# Learned estimates of DFT results (not first-principles results)

When Er2RhS (erbium rhodium sulfide) (R-3m, rhombohedral) is calculated with ML-r2SCAN (remark: 4f moments left out), the net spin moment is 0.00 Bohr magnetons per atom.